Estimated by a model fitted to DFT

ML-predicted r²SCAN+rVV10 predicts that orthorhombic PdS2(001) on top of orthorhombic LaLuO3(100) has an ideal work of separation of 0.59 J/m^2.

ML-predicted r²SCAN+rVV10 predicts that tetragonal FePt(001) on top of cubic OsSi(100) (remark: this method failed a lab check: work of separation) has an ideal work of separation of 4.32 J/m^2.

ML-predicted r²SCAN+rVV10 gives hexagonal GaS(0001) on top of tetragonal Ba2ZnN2(101) an ideal work of separation of 0.44 J/m^2.

ML-predicted r²SCAN+rVV10 gives I4/mmm TiAl3(001) on P-3m1 MgBr2(0001) (remark: this method failed a lab check: work of separation) an ideal work of separation of 0.37 J/m^2.

ML-predicted r²SCAN+rVV10 gives TiSi2(010) (Cmcm) on top of cubic Fe(100) an ideal work of separation of 4.28 J/m^2.

ML-predicted r²SCAN+rVV10 predicts that hexagonal Nb3S4(11-20) on top of hexagonal Nb3Se4(11-20) has an ideal work of separation of 2.15 J/m^2.

ML-predicted r²SCAN+rVV10 predicts that cubic LaRh2(110) on top of cubic MgPd(110) has an ideal work of separation of 2.61 J/m^2.

ML-predicted r²SCAN+rVV10 predicts that Pm-3m CoGa(110) on C2/m TaSb2(20-1) has an ideal work of separation of 1.67 J/m^2.

ML-predicted r²SCAN+rVV10 gives hexagonal Y5Ge3(10-10) on top of rhombohedral PtCoO2(0001) an ideal work of separation of 5.37 J/m^2.

ML-predicted r²SCAN+rVV10 gives Ca(001) on B-ended MgB2(10−14) (aluminium diboride structure) (remark: this method has passed no lab check, and failed one on pairs that react) an ideal work of separation of 1.92 J/m^2.

ML-predicted r²SCAN+rVV10 predicts that cubic Cr(100) on top of cubic PbS(100) (remark: this method failed a lab check: work of separation) has an ideal work of separation of 2.46 J/m^2.

ML-predicted r²SCAN+rVV10 gives cubic CaS(100) on top of orthorhombic LiC(101) an ideal work of separation of 0.64 J/m^2.